RbTl2InCl4 (P2/m) by ML-r2SCAN + SOC => spin-splitting energy ΔE (VB) 0.00 meV
K3AgTe2 (R-3c) by ML-r2SCAN + SOC => spin-splitting energy ΔE (VB) 0.00 meV
Zr2Co2Ag2SeS6 (Pmc21) by ML-r2SCAN + SOC => spin-splitting energy ΔE (VB) 0.36 meV
C28H32ClCrN8Se4 (I-4) by ML-r2SCAN + SOC => spin-splitting energy ΔE (VB) 0.37 meV
Ca(AsF3)(AsF6)2 (P212121) by ML-r2SCAN + SOC => spin-splitting energy ΔE (VB) 0.06 meV
C24H22Na2O12N4 (P-1) by ML-r2SCAN + SOC => spin-splitting energy ΔE (VB) 0.00 meV
Hg3TeSe2F6 (P-3m1) by ML-r2SCAN + SOC => spin-splitting energy ΔE (VB) 0.00 meV
Ba2AlO3F (I4mm) by ML-r2SCAN + SOC => spin-splitting energy ΔE (VB) 0.11 meV
NaMg23ON7F24 (P4mm) by ML-r2SCAN + SOC => spin-splitting energy ΔE (VB) 0.01 meV
AlSeF (C2/m) by ML-r2SCAN + SOC => spin-splitting energy ΔE (VB) 0.00 meV
NaZr2(VO4)3 (R-3c) by ML-r2SCAN + SOC => spin-splitting energy ΔE (VB) 0.00 meV
K2ZrO2S (C2/c) by ML-r2SCAN + SOC => spin-splitting energy ΔE (VB) 0.00 meV
Rb2ZnPH (P21/m) by ML-r2SCAN + SOC => spin-splitting energy ΔE (VB) 0.00 meV
CsCaInO3 (Cmcm) by ML-r2SCAN + SOC => spin-splitting energy ΔE (VB) 0.00 meV
KPSe2S (Immm) by ML-r2SCAN + SOC => spin-splitting energy ΔE (VB) 0.00 meV
C12H14Cl2O4Ru2Pb (P21/c) by ML-r2SCAN + SOC => spin-splitting energy ΔE (VB) 0.00 meV
Si9H19BN4O5 (P-1) by ML-r2SCAN + SOC => spin-splitting energy ΔE (VB) 0.00 meV
CsAlPo2 (I4/mcm) by ML-r2SCAN + SOC => spin-splitting energy ΔE (VB) 0.00 meV
SrZnSn2GeS7 (P-1) by ML-r2SCAN + SOC => spin-splitting energy ΔE (VB) 0.00 meV
CsRbLa2Sn2S8 (P1) by ML-r2SCAN + SOC => spin-splitting energy ΔE (VB) 1.07 meV
RbNF6 (R-3m) by ML-r2SCAN + SOC => spin-splitting energy ΔE (VB) 0.00 meV
Sr2AlAsSe5 (R3m) by ML-r2SCAN + SOC => spin-splitting energy ΔE (VB) 37.01 meV
O4H4CdAs10 (Pbcn) by ML-r2SCAN + SOC => spin-splitting energy ΔE (VB) 0.00 meV
CsFr3Cu2As2 (Pm) by ML-r2SCAN + SOC => spin-splitting energy ΔE (VB) 1.27 meV
CaSi2SnO6 (P2_1/c) by ML-r2SCAN + SOC => spin-splitting energy ΔE (VB) 0.00 meV
TiTa(VO4)3 (R3c) by ML-r2SCAN + SOC => spin-splitting energy ΔE (VB) 0.00 meV
LaBrClF (R3m) by ML-r2SCAN + SOC => spin-splitting energy ΔE (VB) 1.18 meV
NaCa2InI6 (R3) by ML-r2SCAN + SOC => spin-splitting energy ΔE (VB) 7.75 meV
RbI5 (C2/c) by ML-r2SCAN + SOC => spin-splitting energy ΔE (VB) 0.00 meV
C8H8O2Cr2 (P-1) by ML-r2SCAN + SOC => spin-splitting energy ΔE (VB) 0.00 meV
Cs5ReO6 (C2/m) by ML-r2SCAN + SOC => spin-splitting energy ΔE (VB) 0.00 meV
C10H11MnO3 (P2_1/m) by ML-r2SCAN + SOC => spin-splitting energy ΔE (VB) 0.00 meV